ML-r2SCAN meta-GGA predicts that Sc₂Mg₂Te₅ [Cm] has an electron effective mass of 0.77 m_e.